- Ca₅YWO₅NF₆ (0 0 1) (P1): ML-r2SCAN ionization potential (IP) 5.4 eV